These calculated values have been blurred a little, so none is exact

crystal  symmetry  system  theory  remark  result
3C-SiC  F-43m  nearest-neighbour configuration of a vacancy on the C sublattice and the C monovacancy  approximate HSE06  -  transition level above valence band (+2/+1) 1.44 eV
rhombohedral LaAlO3  -  substitutional N on the O site and Hf on the Al sublattice on neighbouring sites  approximate HSE06  Hf_Al–N_O(+4) has rearranged away from the named sites; Hf_Al–N_O(+4) may not be converged  defect-pair binding energy for Hf_Al(+1) + N_O(+3) → Hf_Al–N_O(+4) -0.67 eV
monoclinic ZrO2  -  N substituting for O paired with the C-on-O substitution at nearest-neighbour distance  approximate HSE06  the host may rearrange around C_O(+4); a level of C_O–N_O may be missing  energy lowering upon pairing, C_O(+4) + N_O(-1) → C_O–N_O(+3) 3.05 eV
o-HfO2  Pca21  complex of a vacancy left by a missing O atom and substitutional Y on the Hf site at nearest-neighbour separation  approximate HSE06  -  binding energy (positive if they attract) (Y_Hf(-1) + v_O(+1) → Y_Hf–v_O(0)) 0.56 eV
anatase TiO2  I41/amd  V_O-H_i complex  approximate HSE06  -  binding energy of the complex formed via v_O(+2) + H_i(+1) → v_O–H_i(+3) -0.61 eV
θ-Al2O3  -  +2 state of mobile interstitial Mo, unpaired electrons: 2  approximate r2SCAN  -  migration energy (along [0 1 0]) 1.1 eV
wurtzite AlN  -  cadmium on the aluminum site  approximate HSE06  -  0/-1 level, VBM-referenced 0.23 eV
β-Si3N4  -  magnesium replacing a silicon atom  approximate HSE06  -  thermodynamic 0/-1 level above the valence band 0.41 eV
zinc-blende GaAs  F-43m  copper replacing a gallium atom next to nitrogen replacing an arsenic atom  approximate HSE06  -  binding energy for E_F pinned at mid-gap 0.6 eV
B1 MgO  -  oxygen vacancy paired with the oxygen vacancy  approximate HSE06  -  transition level below conduction band (+2/+1) 3.66 eV
MoS2  -  Zr_i in charge state 0, bulk 2H  approximate r2SCAN  In r2SCAN a form with the displaced host atom further from the guest, or the host further rearranged, lies up to 0.3 eV below the lowest compact form  hopping barrier for long-range diffusion (within the (0 0 1) plane) 0.65 eV
HfZrO4  Pc  Al_Zr-Si_Hf complex, an ordered alloy  approximate HSE06  some electrons of Al_Zr–Si_Hf(-2) may be the host's own  thermodynamic charge transition level (-1/-2) from the valence band 5.23 eV
wurtzite GaN  -  Sc on Ga's site next to a vacancy of N  approximate HSE06  -  pair binding energy (Sc_Ga(0) + v_N(0) → Sc_Ga–v_N(0)) 0.67 eV
germanium  -  Sn atom occupying a Ge site next to an extra, interstitial F atom  approximate HSE06  -  binding energy evaluated at the conduction band's bottom 0.02 eV
α-quartz SiO2  -  P on Si's site next to Sn on Si's site  approximate HSE06  -  binding energy (positive if they attract) (P_Si(+1) + Sn_Si(0) → P_Si–Sn_Si(+1)) 0.42 eV
CuAu-I ordered InGaAs2  P-4m2  substitutional Si on the Ga site directly beside the S-on-As substitution, an ordered alloy  approximate HSE06  -  binding energy with the Fermi level at the conduction band's bottom -0.74 eV